Estimates from a network trained on simulations for known or invented materials:

With ML-DFT (r2SCAN), we obtain for trigonal Sr4Rh2HfO9 in P321, No. 150 an electronic permittivity by r2SCAN of 4.57.
Calculations on C4H4O2 in P-1 with ML-DFT (r2SCAN) yield an electronic permittivity by r2SCAN of 2.74.
Calculations on Cs4SnSb2F14 in P-1 with ML-hybrid DFT (HSE06) yield an electronic permittivity of 2.23.
With ML-DFT (r2SCAN), we obtain for tetragonal AuScTe2 in P-421m, No. 113 an electronic permittivity by r2SCAN of 16.4.
Calculations on BaCaAg2As2 in P-3m1 with ML-hybrid DFT (HSE06) yield an electronic permittivity of 12.4.
Calculations on monoclinic FeTaO4 in P2/c, No. 13 with ML-hybrid DFT (HSE06) yield an electronic permittivity of 5.28.
Calculations on BeAu2HfS4 in C2/c with ML-HSEsol yield an electronic permittivity of 6.80.
With ML-DFT (r2SCAN), we obtain for trigonal InGa4N5 in P3m1, No. 156 an electronic permittivity by r2SCAN of 6.16.
With ML-DFT (r2SCAN), we obtain for rhombohedral TmLaO3 in R3c, No. 161 an electronic permittivity by r2SCAN of 4.25.
Calculations on monoclinic ScAgMgAs2 in P2/m, No. 10 with ML-DFT (r2SCAN) yield an electronic permittivity by r2SCAN of 14.5.
Calculations on LuBO3 in C2/c with ML-DFT (r2SCAN) yield an electronic permittivity of 3.45.
Calculations on Bi6Mo2TeO18 in P1 with ML-DFT (r2SCAN) yield an electronic permittivity of 5.81.